Surrogate-model predictions for known or invented materials (not calculations).

ML-HSE06+SOC predicts that the interface of In0.125Al0.5625Ga0.3125N with In0.125Al0.3125Ga0.5625N grown on GaN(10−10) (remark: this method failed a lab check) has a conduction-band edge of In0.125Al0.3125Ga0.5625N above that of In0.125Al0.5625Ga0.3125N of -0.23 eV.
ML-r2SCAN+rVV10 gives non-crystalline Hf0.7Si0.17Ti0.13O2 (remark: a learned potential made the glass) an E_form of -3.53 eV/atom.
ML-HSE gives PbMg31Zn8O40 (I4/m) a predicted energy gap of 3.38 eV.
ML-r2SCAN+rVV10 gives VCd2H7Cl6O4 (R3) an average electron effective mass of 22.4 m₀.
ML-r2SCAN+rVV10 predicts that the TeO2(101)/Ru(0001) interface (remark: this method failed a lab check) has a work of interfacial separation per unit area of 1.49 J/m^2.
an ML model of the study of a defect (r2SCAN+rVV10, against HSE06's band edges) predicts that a Ba dopant on a Cs site in CsCuAl2S4 (Ima2) (remark: further charges may be stable) has an energy of formation of the defect with the Fermi energy at the gap centre, in the growth limit that favours it of 1.17 eV.
ML-r2SCAN+rVV10 gives non-crystalline SiBTiOxNy (Si:B:Ti = 63:32:5, O:N = 33:67) (remark: a learned potential made the glass) an E_form of -1.57 eV/atom.
ML-HSE gives a Se dopant on an O site in scandium orthoniobate (P2/c) (remark: further charges may be stable) a (−/0) charge transition level above the VBM of 4.36 eV.
ML-r2SCAN+rVV10 gives non-crystalline Si0.62Ta0.27Zr0.11O2.135 (remark: a learned potential made the glass) an E_form of -3.03 eV/atom.
ML-r2SCAN+rVV10 with HSE06 band edges predicts that monolayer PtTe2 on IrTe2 (remark: this method failed a lab check) has an electron barrier height of 0.74 eV.
ML-RPBE gives a (001)-oriented ZrTaOs surface (P4/nmm) a RPBE Ead(CO) of -3.23 eV.
ML-r2SCAN and r2SCAN+rVV10 predicts that magnesium germanium nitride (I-42d) has a high-frequency relative permittivity of 4.66.
ML-r²SCAN gives Sc3Ir on amorphous ZrO2 (remark: a learned potential made the glass) a work per unit area to separate the interface without relaxation of 4.16 J/m^2.
ML-r2SCAN+rVV10 gives the (132) surface of CuTiVS4 (Imm2) a specific surface energy of 0.71 J/m^2.
ML-r2SCAN with HSE06 band edges predicts that SrGe on O-terminated diamond(111) (remark: this method failed a lab check) has an electron barrier height of 3.70 eV.
ML-HSE predicts that a Mn dopant on an Y site in strontium yttrate (Cmcm) (remark: further charges may be stable) has a (−/0) charge transition level above the VBM of 2.48 eV.
ML-r²SCAN gives Nb2Ga18Ni15Pt (Pc) a ħω_p of 3.12 eV.
ML-r2SCAN with hybrid band edges gives the a-Hf2Tm2O7/Si heterojunction (remark: a learned potential made the glass; this method failed a lab check; 4f levels left out) an electron tunneling barrier of 1.68 eV.
ML-r²SCAN predicts that Sr2Mg3Au2 (C2/m) has a formation enthalpy of -0.52 eV/atom.
ML-r²SCAN predicts that LaNiSe2 (R-3m) has a ħω_p of 1.92 eV.
ML-r²SCAN predicts that LaRh2As (Cmcm) has a ħω_p of 3.13 eV.
ML-GGA-PBEsol predicts that the (100) surface of Ra7In3N2 (Cmmm) has a work function of 2.46 eV.
ML-r2SCAN+rVV10 predicts that the brookite-structured TiO2(001)/Ru(0001) interface (remark: this method failed a lab check) has a work of interfacial separation per unit area of 1.59 J/m^2.
ML-r2SCAN+rVV10 gives La2PTe (R-3m) a G-modulus of 38.6 GPa.
ML-r²SCAN gives non-crystalline In10Se56Si17Sn17 (remark: a learned potential made the glass) a total dielectric constant (electronic + ionic) of 17.7.
ML-r²SCAN gives InIO3 (R3m) a static relative permittivity of 11.3.
ML-r2SCAN+U+rVV10 predicts that a (201)-oriented TiFe3O5 surface (Cmcm) has a specific surface energy of 1.24 J/m^2.
ML-r2SCAN+rVV10 with HSE06 band edges predicts that a cubic GeTe(111)/rhombohedral RbLaS2(0001) stack has a valence-band edge of GeTe above that of RbLaS2 of 0.38 eV.
ML-r²SCAN gives Rb3TlF4 (Pm-3m) a formation enthalpy of -2.63 eV/atom.
ML-HSE predicts that Ga4Ge3 (P63/m) has a predicted energy gap of 0.18 eV.
ML-r2SCAN+rVV10 gives Si2AsS (R-3m) a formation enthalpy of -0.20 eV/atom.
ML-r2SCAN and r2SCAN+rVV10 gives NaLaSeS (R3m) a high-frequency relative permittivity of 5.16.